According to ML-DFT-r2SCAN, NiAs/BP(110) has an interface energy of 1.61 J m⁻².

At the ML-r²SCAN+rVV10 with HSE06 band edges level, P63/mmc Ta2AlC(0001) on Pbcm TlF(100) (remark: this method failed a lab check) shows an electron Schottky barrier of 0.96 eV.

According to ML-DFT-HSE06, LaAuS3 [P2_1/c, No. 14] has an estimated E_gap of 1.97 eV.

According to ML-DFT-r2SCAN, Mn2Pd6Sn [P-1] has a Drude plasma energy ħΩ_p of 3.76 eV.

At the ML-DFT-r2SCAN level, CdHfO3 [Pmma, No. 51] (at 300 K) shows an isotopically pure lattice thermal conductivity of 4.3 W m⁻¹ K⁻¹.

At the ML-DFT-r2SCAN level, a stack with a mixed oxide of scandium (75%) and samarium (25%) between amorphous SiO2 and amorphous HfO2 (remark: a learned potential made the glass; this method failed a lab check; the HfO2 is largely crystalline) shows a shift in threshold voltage of -0.225 V.

According to ML-r²SCAN+rVV10, amorphous aluminum indium zinc tin oxide (Al0.47In0.24Zn0.18Sn0.11O1.465) (remark: a learned potential made the glass) has a ρ of 4.99 g cm⁻³.

At the ML-DFT-r2SCAN level, Ba3Y3TiAl5Cu6 (211) [Fm-3m, No. 225] shows an E_surf of 0.95 J m⁻².